# Machine-learning estimates for possibly hypothetical materials (not calculations)

ML-r2SCAN+rVV10 with HSE06 band edges gives ScPt₃ (110) on a LuTaO₄ (010) substrate (remark: this method failed a lab check) a hole barrier of 4.45 eV.